Approximate values from a learned model for known or invented materials

When titanium boron phosphorus oxide glass (B/(Ti+B+P) = 0.36, P/(Ti+B+P) = 0.27) is calculated with ML-r2SCAN+rVV10 (remark: a learned potential made the glass), the density ρ is 2.75 g/cm3.
When amorphous Bi13In13Te74 is calculated with ML-r2SCAN+rVV10 (remark: a learned potential made the glass), the density ρ is 5.97 g/cm3.
When amorphous Ta49Al34Zn17 oxide is calculated with ML-r2SCAN+rVV10 (remark: a learned potential made the glass), the density ρ is 6.33 g/cm3.
We ran ML-r2SCAN+rVV10 on amorphous Nb57Hf43 oxide (remark: a learned potential made the glass) and found that its density ρ is 6.20 g/cm3.